However they are worded, all statements below give machine-learned estimates of the named method's results, not calculations or measurements. Some random noise has been added.

As for interstitial Cu next to interstitial Na in wurtzite GaN (P63mc), the complex binding energy (neutral pair from neutral constituents, positive = bound) with ML-estimated HSE comes out at 1.3 eV.
Using ML-estimated HSE, we find that the pairing energy (neutral defects, positive if bound) for In on Si's site next to Pd on Si's site in ZrSiO4 (I41/amd) is 0.95 eV.
Applied to the F_As-Sb_As complex in CuAu-I ordered In0.5Ga0.5As (compositionally ordered alloy), ML-estimated HSE gives the Eb for neutral pair from neutral constituents (positive means attraction) as 0.0 eV.
Entry for boron on the zinc site neighboring a chlorine interstitial defect in cubic zinc(II) sulfide: ML-estimated HSE association energy (isolated defects minus complex) for neutral defects = 3.3 eV.
Density functional theory with ML-estimated HSE puts the pair binding energy for neutral defects (positive = bound) for a complex of an interstitial F atom and an interstitial Mo atom in As1 Ga1 at 1.3 eV.
